TlGa8CuHg2Sb8Se6 in #2
functional: ML-r2SCAN+rVV10
shear modulus of elasticity: 20.6 GPa

In0.5625Al0.1875Ga0.25P/Al0.4375Ga0.5625As grown on AlAs0.875Sb0.125(001)
functional: ML-HSE06+SOC
remark: this method failed a lab check
electron barrier from the first layer into the second layer: 0.11 eV